# Output of a DFT surrogate for real and hypothetical materials (not calculations)

At the ML-r2SCAN level, Sn4Ca5 [Pnma] shows a cohesive energy of 3.35 eV per atom.
According to ML-r²SCAN+rVV10, NbAg2KS4 [Ama2] has a cell volume per atom of 26.2 Å³ per atom.
According to ML-r2SCAN, Ga3Co12Sc2Y [P6/mmm] has a maximum magnetic moment on an individual atom of 1.88 Bohr magnetons.
At the ML-r²SCAN+rVV10 level, amorphous zinc gallium tungsten oxide (Ga/(Zn+Ga+W) = 0.11, W/(Zn+Ga+W) = 0.05) (remark: a learned potential made the glass) shows a mean cationic coordination number ⟨CN⟩ of 4.24.
At the ML-r2SCAN level, La2OS2 [Pnma] shows a mh* along c of 1.48 m₀.
According to ML-HSE06, RbAsO3 [Cc] has an estimated minimum vertical gap between the valence and conduction bands of 5.39 eV.
At the ML-r²SCAN+rVV10 shifted to the HSE06 gap level, GaNaBrCl3 [P1] shows a Δn(589 nm) of 0.038.
According to ML-r2SCAN, Pt3Zn4 [C2/m] has a bare Drude plasma energy of 6.24 eV.
According to ML-r²SCAN shifted to the HSE06 gap, Y2AlTcO12 [R-3m] has an ordinary index no at 589 nm (E ⊥ c) of 2.13.
At the ML-r²SCAN shifted to the HSE06 gap level, Rb3SiGe2Bi3O12 [R-3m] shows a Δn(λ → ∞) of 0.057.
At the ML-r2SCAN level, CuOPN [P63mc] shows an elastic constant C33 of 154 GPa.
According to ML-r2SCAN, TiCuSr2Se5 [Cmc21] has a Re(ε) at 633 nm of 6.2.